Estimates, from a fitted model

For each compound: ML-estimated electronic dielectric constant; ML-estimated volume per atom [Å^3]; ML-estimated thermal conductivity [W/m·K]; ML-estimated modulus of compression [gigapascals]; ML-estimated formation enthalpy per atom [eV per atom]
MnIn0.09Sb1.91Te4 28.1, 30.4, 1.03, 29, -0.25
ZrTe2OsS2 14.0, 22.4, 3.69, 53, -0.8
Tm2Hg4S7 7.0, 23.6, 0.82, 50, -1.0
Zr2N3 10.1, 10.98, 7.4, 220, -1.7
Co2InO5 6.7, 10.71, 6.8, 170, -1.4
tetragonal Gd2CdO4 (#139) 4.22, 15.14, 2.95, 120, -3.1
Hf0.44Y0.56O1.9 4.02, 12.88, 2.37, 170, -3.9
SrSc2O4 4.02, 12.64, 4.48, 150, -3.7
ScBr3 3.78, 30.5, 1.70, 15, -2.0
Bi2MnS4 10.9, 24.1, 1.03, 37, -0.54
Fe0.03Mg0.97O 2.99, 9.36, 20.5, 170, -3.1